Surrogate-model predictions for real and hypothetical materials:

ML-r2SCAN run on ZrN–InGaP2(110) interface finished: interface energy E_int = 1.5 J m-2
ML-r²SCAN with hybrid band edges run on amorphous InLaO3 on Ge7Sn (remark: a learned potential made the glass; this method failed a lab check) finished: electron tunneling barrier = 1.5 eV